A machine-learned model estimated all of the following values to approximate the stated functional; they are not calculations or measurements. Some random noise has been added.

This section concerns a vacancy of Ca next to C on Ca's site in CaF2 (Fm-3m), whose binding energy (positive if they attract) (between neutral defects) in ML-predicted DFT-HSE06 is 6.9 eV.
Result for the complex formed by iron in an interstitial position and chlorine in an interstitial position in diamond cubic elemental silicon (Fd3̄m), ML-predicted DFT-HSE06 level, pairing energy for neutral pair from neutral constituents (positive if bound): about 0.58 eV.
With exchange and correlation described by ML-predicted DFT-r2SCAN, the interface segregation energy (lowest-energy interface site minus semiconductor bulk site) for interstitial Li sitting between the a-Ga0.9Al0.1O1.5 film and the Si (100) surface (remark: an idealized interface; a learned potential made the glass) is about -2.54 eV.
The entry for a vacant site bordered by two S and two Ge in substitutional positions in diamond cubic Si (Fd3̄m) records the ML-predicted DFT-HSE06 overall cluster binding energy (all species neutral, positive when more stable than the fully separated parts) as 6.6 eV.
